Estimated by a model fitted to DFT

ML-r2SCAN+rVV10 predicts that ScSe(100) (Fm-3m) on top of Si2N2O(110) (Cmc2_1) (remark: this method failed a lab check: work of separation) has a separation work of 1.6 J m⁻². ML-r2SCAN+rVV10 predicts that Cu3Al(001) (Pmmn) on top of TeO3(0001) (R-3c) (remark: this method failed a lab check: work of separation) has a separation work of 4.6 J m⁻². ML-r2SCAN+rVV10 predicts that P63/mmc CuAlO2(10-10) on Pnma GeS(100) has a separation work of 0.4 J m⁻². ML-r2SCAN+rVV10 gives P-3m1 PtSe2(0001) on Fdd2 PdF4(110) (remark: this method failed a lab check: work of separation) a separation work of 0.7 J m⁻². ML-r2SCAN+rVV10 predicts that Ti6O(0001) (P-31c) on top of CdSe(100) (F-43m) (remark: this method failed a lab check: work of separation) has a separation work of 2.6 J m⁻². ML-r2SCAN+rVV10 predicts that CuAu(101) on AlPO4(10−12) (remark: this method failed a lab check: a work of adhesion's change between two substrates) has an ideal work of separation (W_sep) of 0.6 J m⁻². ML-r2SCAN+rVV10 gives Nb(110) (Im-3m) on top of MoS2(0001) (P6_3/mmc) (remark: this method failed a lab check: work of separation) a separation work of 1.8 J m⁻². ML-r2SCAN+rVV10 gives PtCoO2(01-12) (R-3m) on top of W2B(101) (I4/mcm) a separation work of 3.4 J m⁻². ML-r2SCAN+rVV10 gives Im-3m Mo(110) on Pnma BaCeO3(001) (remark: this method failed a lab check: work of separation) a separation work of 2 J m⁻². ML-r2SCAN+rVV10 predicts that TaNi3(010) (Pmmn) on top of MgPd(110) (Pm-3m) has a separation work of 3.5 J m⁻². ML-r2SCAN+rVV10 predicts that P63/mmc PtSb(10-10) on Cmcm ZrSi2(021) has a separation work of 1.8 J m⁻². ML-r2SCAN+rVV10 predicts that Sc5Si3(0001) (P6_3/mcm) on top of TaN(11-20) (P-6m2) has a separation work of 3.1 J m⁻². ML-r2SCAN+rVV10 predicts that LiGa(110) (Fd-3m) on top of CuInTe2(001) (I-42d) (remark: this method failed a lab check: work of separation) has a separation work of 1.2 J m⁻². ML-r2SCAN+rVV10 predicts that Cmcm Pd3Te2(010) on R-3m KLaS2(10-14) (remark: this method failed a lab check: work of separation) has a separation work of 0.9 J m⁻². ML-r2SCAN+rVV10 predicts that Sb2Se3(100) (Pnma) on top of Li2Te(110) (Fm-3m) has a separation work of 0.2 J m⁻². ML-r2SCAN+rVV10 predicts that R-3m NaLuS2(10-14) on Pnma CaSnO3(100) has a separation work of 1.1 J m⁻².